Surrogate-model predictions

1. Fm-3m Cu(111) on Pna21 CdP2(100): surrogate r2SCAN+rVV10 (remark: this method failed a lab check: work of separation) work of separation 1.5 J/m²
2. P63/mmc Tc(10-11)/Fddd TiSi2(010) interface: surrogate r2SCAN+rVV10 work of separation 4.4 J/m²
3. Fm-3m Co(100)/Pnma YCuS2(001) interface: surrogate r2SCAN+rVV10 (remark: this method failed a lab check: work of separation) work of separation 1.6 J/m²
4. I4/mcm Cr5B3(101)/P63/mmc Ru(10-10) interface: surrogate r2SCAN+rVV10 work of separation 5.7 J/m²
5. P63/mmc AlTi4N3(0001)/Cmcm ScSi(111) interface: surrogate r2SCAN+rVV10 work of separation 3.5 J/m²
6. P21/m MoTe2(001)/P-3m1 CaZn2As2(10-11) interface: surrogate r2SCAN+rVV10 (remark: this method failed a lab check: work of separation) work of separation 0.4 J/m²
7. P4/nmm NdOCl(001)/R-3m Ba3P2O8(0001) interface: surrogate r2SCAN+rVV10 work of separation 0.3 J/m²
8. I4/mmm ZrAl3(001) on Pm-3m BaMoO3(100): surrogate r2SCAN+rVV10 work of separation 3 J/m²